Machine-learned estimates follow: all values approximate what the named method would give, and none is a calculation or measurement. Some random noise has been added.

The bulk-to-interface segregation energy for substitutional In at the boundary between Ge (001) and a film of NiAs (NiAs type) (remark: an idealized interface), according to ML-r²SCAN, is -0.7 eV.
With exchange and correlation described by ML-HSE06, the pairing energy (energy cost of separating the pair) for neutral defects for Mo on La's site next to interstitial O in hexagonal La2O3 (P-3m1) is 1.7 eV.
Modelling a single Ag interstitial at the plane of contact between La and Si (111) (remark: an idealized interface) with ML-r²SCAN, one finds that the segregation energy (minimum dopant energy over interface sites minus its energy within the semiconductor) is -2.89 eV.
For reference, the ML-HSE06 binding energy E_b (positive means attraction) for neutral pair from neutral constituents for Cd on In's site next to interstitial Nb in CuAu-I ordered InGaAs2 (P-4m2, an ordered alloy) is about 1.6 eV.
The incremental interstitial binding energy for Fe at an interstitial site attached to a vacancy whose nearest neighbours include two Bi in diamond cubic Si (Fd-3m, no. 227) (remark: all defects neutral), according to ML-HSE06, is 1.82 eV.
This section concerns TiN (001) in contact with corundum-structured Al2O3 (0001) across an interface containing a sheet density of 1.1e15 Cl atoms per cm² (remark: not checked against measurements), whose relaxed adhesion energy (work per area to split the interface, minimized over which surface keeps the impurity) in ML-r²SCAN is 0.3 J/m2.
The predicted interstitial trapping energy (energy before capture minus energy after, neutral charge states throughout) for the C interstitial trapped by a vacancy with four C on neighbouring lattice sites in diamond cubic Si (Fd-3m), using ML-HSE06, is 2.9 eV.
Next is the interface between Au (111) and Ti-terminated Ti2SC (0001) containing Cr at 1/4 monolayer coverage (remark: this method has passed no lab check, and failed one on pairs that react), where ML-r²SCAN+rVV10 puts the relaxed adhesion energy (work per area to split the interface, minimized over which surface keeps the impurity) at about 4.0 J/m2.
For one Mn atom in an interstitial position where Ti2AlN meets Si (001) (remark: an idealized interface), ML-r²SCAN gives the interfacial segregation energy as -2.56 eV.
At the ML-HSE06 level, the binding energy for neutral defects (energy cost of separating the pair) for a vacancy of Si next to Ba on Si's site in diamond cubic Si (Fd-3m) is 3.2 eV.
If you need the segregation energy for substitutional N on the Si site at the SiGe (001) face beneath a layer of La (remark: an idealized interface), ML-r²SCAN gives about -3.3 eV.
Note that the ML-HSE06 complex binding energy (positive = bound) for neutral defects for the Mn_i–Ti_Sc pair in cubic Sc2O3 (Ia-3, #206) is 0.7 eV.
For the relaxed adhesion energy (work per area to split the interface, minimized over which surface keeps the impurity) of Cr (110) on Na2O (111) with an amount of S equivalent to 0.81 ML trapped beneath the film (remark: not checked against measurements), ML-r²SCAN yields about 0.31 J/m2.
The table lists the ML-HSE06 binding energy (positive if they attract) (between neutral defects) for Na on Si's site next to interstitial Al in zinc-blende SiGe (F-43m, an ordered alloy) as 4.49 eV.
The ML-HSE06 result for the binding energy (positive if they attract) (between neutral defects) of a pair made of interstitial B and a Ca-for-Hf substitution (B_i–Ca_Hf) in monoclinic HfO2 is 6.2 eV.
This section concerns a single AsP3V defect in diamond cubic silicon, whose total binding energy (energy released on assembling the neutral cluster from isolated neutral defects) in ML-HSE06 is 6.9 eV.
